# Surrogate-model predictions for materials that may not exist (not calculations)

Calculations on Pr6SeS2O6 (0001) [P3m1] (from the bulk band edges) with ML-HSE (remark: 4f levels left out) yield an ionization potential (IP) of 5.52 eV. With ML-r²SCAN, we obtain for MnPd9Te2 [P4/mmm] a plasma frequency ω_p of 2.93 eV.